Within ML-HSE06, ordered K0.5Na0.5OH (P21/m) is found to have an estimated band gap of 5.48 eV.